Estimates, from a fitted model

For each compound: ML-estimated highest Γ-point phonon frequency [wavenumbers]; ML-estimated Debye temperature [K]; ML-estimated Young's modulus [GPa]; ML-estimated total thermal conductivity [W m⁻¹ K⁻¹]
CaIr0.8Pt0.2O3 = 686 380 164 3.7
C6 Ce1 = 1521 520 246 28
Fe3 O6 W1 = 786 400 133 2.7
Mn1 O4 Y1 = 803 500 161 4.7
B3 Cl12 Li1 Mg1 = 837 200 14.9 1.0
As3 Cd3 Li3 Sb1 Sm1 = 290 270 78 1.7
K2AlFeF7 = 604 430 81 2.2
Cr1 Fe1 O6 W1 = 857 550 244 6.4
Lu(HO)3 = 3777 390 93 3.1
In0.75Fe0.25F3 [R-3c] = 615 330 73 2.9
Sr2Ca2Al2ZnH16 = 1621 490 77 2.5
Cd1 H1 N3 O9 = 2325 240 24.1 1.2
Cs2Li6SiPt3F24 = 718 260 40.1 1.1
Ge1 O3 Y1 = 763 450 149 8
I3 Ni1 Rb1 = 209 120 18.6 0.67
C2 K1 Mn1 = 1514 350 67 9